Neural-network predictions for materials that may not exist (not calculations).

According to ML-r2SCAN+rVV10, the (111̄) surface plane of RhAuBi₆ (#12) has a vacuum work function of 4.16 eV.
According to ML-r2SCAN+rVV10, amorphous Ag57Si43 oxide (remark: a learned potential made the glass) has an energy of formation of -1.90 eV per atom.
According to ML-r2SCAN+rVV10, Ba₃Zn₂Mo₄ (#190) has a B_0 of 38.0 GPa.
At the ML-r²SCAN level, Ag8TeSe3 (Pmmn) shows a modulus of elasticity in shear of 10.9 GPa.
At the ML-HSE06 + SOC level, the junction between ZnTe and Al₀.₆₂₅Ga₀.₃₇₅As (substrate: GaSb(001)) (remark: this method failed a lab check) shows a conduction band offset of Al₀.₆₂₅Ga₀.₃₇₅As with respect to ZnTe of -0.72 eV.
According to ML-HSE06, NiMg₃Pd₁₂ (#123) has a predicted E_g of 0.00 eV.
At the ML-r2SCAN+U level, the (211) surface of BaNb2O6 (Pbcn) shows an ionization energy of 6.92 eV.
According to ML-r²SCAN, the In–Pd exchange defect in LaPd₂In (#194) (charge: 0) has an energy required to interchange two atoms on nearby lattice sites of 1.21 eV.